## V2ZnS2O6F12 (P21)
ML-r²SCAN+rVV10 results
hole eff. mass: 20.3 mₑ

## tetragonal Ba2Mg4In2AgRh (P4/mmm)
ML-r²SCAN results
bulk elastic modulus: 39.8 GPa